# Learned estimates of DFT results for real and hypothetical materials (not first-principles results)

* GaSb0.4375As0.5625/Ga0.125In0.875As heterostructure, coherently strained to (001)-oriented Al0.6875Ga0.3125Sb: ML-HSE06 with spin–orbit coupling (remark: this method failed a lab check) conduction-band offset (In0.875Ga0.125As minus GaAs0.5625Sb0.4375) -0.37 eV
* monolayer GaSe on NbS2: ML-r2SCAN+rVV10 with HSE06 band edges (remark: this method failed a lab check) Φ_Bn 2.46 eV
* Sc6As2B3Te [C2/m]: ML-r2SCAN plasma frequency ω_p 2.65 eV
* GaY3Zr3Ge2 [P-62m]: ML-r2SCAN plasma frequency ω_p 2.17 eV
* Bi2AuCa4 [R-3m], (10-11) facet: ML-r2SCAN work function 2.71 eV
* C13H18N2O [P21], C migration by the interstitial mechanism, charge: 1, path: the easiest: ML-HSE06 on a learned potential's paths diffusion energy barrier 0.73 eV
* GaZn4Zr5 [P4/mmm], (0 0 1) facet: ML-r2SCAN work function 4.22 eV
* MgLi2Si [P-43m], Mg self-interstitial (Mg(i)): ML-r2SCAN with HSE06 band edges (remark: further charges may be stable) ε(+1/0) − E_v 0.45 eV